Estimated by a model fitted to DFT

The complex formed by N substituting for O and N substituting for O in monoclinic hafnium dioxide was studied in estimated hybrid DFT (HSE06) (remark: shallow levels aren't counted), where its transition level above valence band (+3/+2) equals 2.03 eV.

Within ML-estimated hybrid DFT (HSE06), the complex formed by S substituting for Si and Ge substituting for Si in 4H-carborundum is found to have a binding energy (positive if they attract) (Ge_Si(0) + S_Si(0) → Ge_Si–S_Si(0)) of 0.04 eV.